## rhombohedral BaAgInTe₂ in R3m, No. 160
ML-r²SCAN and r²SCAN+rVV10 results
high-frequency dielectric constant ε∞: 9.7

## CuP2O6 in Pbcn
ML-r2SCAN meta-GGA results
high-frequency dielectric constant ε∞: 3.03